Ga2Mn3Au (P63/mmc); ML-r²SCAN; −Re(ε)/Im(ε) at a wavelength of 633 nm 0.14
Ba2Ge3O6(TeO3)2 (P213); ML-DD-r2SCANH with spin-orbit coupling; DD-r²SCANH direct–fundamental gap difference E_g,dir − E_g 0.018 eV
Ca3TiO5 (C2/m); ML-r²SCAN; Debye velocity 4.75 km/s
La2Pt6P (No. 12); ML-r²SCAN; minimum unscreened plasma energy over polarizations 3.03 eV
GeBr4 (P21/c); ML-r2SCAN+rVV10 shifted to the HSE06 gap; photon energy at which the direct absorption coefficient reaches 1 μm⁻¹ 4.28 eV
LaY6Sc2 (No. 189); ML-r²SCAN; Debye characteristic temperature 239 K
PuTh3CoTeO12 (No. 9); ML-r2SCAN+rVV10; net magnetic moment μ 0.097 Bohr magnetons per atom
Tm3Pd8Sb4 (No. 225); ML-PBEsol; mass per unit volume 11.0 g/cm^3